Output of a DFT surrogate for known or invented materials (not first-principles results)

When a-HfYMgOxNy (Hf:Y:Mg = 55:34:11, O:N = 70:30) is calculated with ML-r²SCAN (remark: a learned potential made the glass), the static relative permittivity is 20.9.
We ran an ML model of a dielectric-dependent hybrid with spin–orbit coupling on the β-Ga1.75In0.25O3/β-Al1.25In0.5Ga0.25O3 heterojunction, coherently strained to (001)-oriented β-Ga2O3 (remark: this method failed a lab check) and found that its hole barrier from β-In0.25Ga1.75O3 into β-Al1.25In0.5Ga0.25O3 is 0.13 eV.